Estimates for ideal, clean interfaces

ML-predicted r2SCAN+rVV10 predicts that the cubic TiRu(111)/hexagonal Hf3Al3C5(0001) interface has a work of separation of 3.67 J/m². ML-predicted r2SCAN+rVV10 predicts that the hexagonal MoP(0001)/tetragonal BaCu2O2(001) interface (remark: this method failed a lab check: work of separation) has a work of separation of 2.16 J/m². ML-predicted r2SCAN+rVV10 gives the hexagonal Be(0001)/cubic LaH2(110) interface a work of separation of 1.74 J/m². ML-predicted r2SCAN+rVV10 predicts that the cubic TbHg(111)/tetragonal ZrH2(101) interface has a work of separation of 2.04 J/m². ML-predicted r2SCAN+rVV10 predicts that the cubic TiW(110) [bcc (110)]/cubic GaN(110) interface (remark: this method failed a lab check: work of separation) has a work of separation of 3.9 J/m². ML-predicted r2SCAN+rVV10 predicts that the orthorhombic LaRh(001)/cubic MgAl2O4(100) interface (remark: this method failed a lab check: work of separation) has a work of separation of 2.47 J/m². ML-predicted r2SCAN+rVV10 gives the tetragonal Hf3Ge(100)/monoclinic ZrS3(001) interface (remark: this method failed a lab check: work of separation) a work of separation of 2.61 J/m². ML-predicted r2SCAN+rVV10 predicts that the cubic CsPbCl3(100)/tetragonal Th2N2Te(102) interface has a work of separation of 0.88 J/m². ML-predicted r2SCAN+rVV10 predicts that P63/mmc Co(10-10) on Im-3m Nb(100) has a work of separation of 4.21 J/m². ML-predicted r2SCAN+rVV10 predicts that the hexagonal Re(0001)/face-centered cubic Al(110) interface has a work of separation of 3.64 J/m². ML-predicted r2SCAN+rVV10 predicts that the orthorhombic Sr2SnS4(010)/orthorhombic Ca2Si(001) interface has a work of separation of 1.03 J/m². ML-predicted r2SCAN+rVV10 gives the cubic LuPd(100)/face-centered cubic Ac(111) interface a work of separation of 2.64 J/m². ML-predicted r2SCAN+rVV10 gives the TiSi(110) (FeB type)–Ag(001) interface (remark: this method has passed no lab check, and failed one on pairs that react) a work of separation of 2 J/m². ML-predicted r2SCAN+rVV10 predicts that Pnnm Zr2Se(110) on Fm-3m CoSi2(111) has a work of separation of 3.66 J/m². ML-predicted r2SCAN+rVV10 gives the face-centered cubic Pt(111)/orthorhombic InS(101) interface (remark: this method failed a lab check: work of separation) a work of separation of 1.76 J/m². ML-predicted r2SCAN+rVV10 predicts that the Mn5Si3-type Ti5Si3(0001)/MAX-phase V2GaC(0001) interface has a work of separation of 4.75 J/m².